Estimates, from a fitted model

For each compound: ML-estimated stiffness coefficient C11 [gigapascals]; ML-estimated formation enthalpy [eV/atom]; ML-estimated average volume per atom [Å³]
Mg₀.₉₈Zn₀.₀₂O₂H₂ = 158 -1.9 8.2
Hf₀.₀₁Ti₀.₉₉C₀.₉₁ (hafnium titanium carbide) [Fm-3m] = 508 -1.0 10.7
Y₀.₉₇LuBi₀.₀₃V₂O₈ = 242 -3.1 13.2
Er1 H1 O4 = 171 -1.9 10.6
ReAgS₄ (rhenium silver sulfide) = 72 -0.32 19.8
potassium calcium bromide = 39.3 -2.3 33
Cd₂Si (cadmium silicide) = 107 0.02 22
Sc₆Sb (scandium antimonide) = 113 -0.46 24
SrLaF5 = 126 -4.3 14.6
CeIr₄Sb₁₂ (cerium iridium antimonide) = 188 -0.48 24
terbium trialuminide = 118 -0.46 19.5
Cu₁.₅₂Cd₀.₄₈O (copper cadmium oxide) = 118 -0.63 13.7
WO₁.₉₄F₁.₀₆ = 334 -2.3 13.6
Ta0.1Zr0.9C [Fm-3m] = 485 -1.0 13.0
B1 Cs2 H5 = 20.3 -0.38 19.2
Na₂Te₀.₇₅S₀.₂₅Br₆ = 20.9 -1.0 32